These calculated values have been blurred a little, so none is exact

Crystal  Symmetry  System  Functional  Remark  Result
ZrSiO4  I41/amd  vacant zirconium site  approximate HSE06  the host may rearrange around v_Zr(0)  0/-2 charge-state transition energy above the VBM 1.73 eV
α-quartz SiO2  -  complex of C at a Si site and a Sn atom occupying a Si site  approximate HSE06  the host may rearrange around C_Si–Sn_Si(-2)  fixed-charge binding energy for C_Si(0) + Sn_Si(-1) + e⁻ → C_Si–Sn_Si(-2) 2.82 eV
monoclinic ZrO2  -  nearest-neighbor pair of a F_i interstitial and F substituting for O  approximate HSE06  F_O–F_i can rearrange into a lower defect; F_i can rearrange into a lower defect  binding energy for F_O(0) + F_i(-1) → F_O–F_i(-1) 0.61 eV
beta-Ga2O3  -  N substituting for O directly beside the N-on-O substitution  approximate HSE06  -  transition level above valence band (0/-2) 4 eV
zinc-blende InP  -  vacancy-assisted Hf on In sites (with V_In) in the -2 charge state  approximate r2SCAN  -  long-range migration barrier (in all three dimensions) 1.83 eV
bulk 2H-WSe2  -  vacancy on the W site beside an O_Se substitution  approximate HSE06  -  binding energy (positive if they attract) (O_Se(0) + v_W(-2) → O_Se–v_W(-2)) 0.44 eV
4H-SiC  -  Ge_Si-V_C complex  approximate HSE06  -  ε(+2/+1) above the valence band maximum 1.95 eV
sinoite (Si2N2O)  -  P_Si-P_Si pair  approximate HSE06  -  neutral-state association energy 3.07 eV